Formula; Space group; System; Functional; Ionization potential [eV]
CaZnTeS; No. 156; (01-15) surface; ML-r2SCAN meta-GGA; 5.05